ML-r2SCAN with hybrid band edges predicts that amorphous Lu0.7Zr0.3O1.65 on GaN (remark: a learned potential made the glass; this method failed a lab check) has an electron tunneling barrier of 1.52 eV.

ML-r²SCAN predicts that Be3ScSr3As3F6 (space group P21) has a conduction-band effective mass of 1.20 mₑ.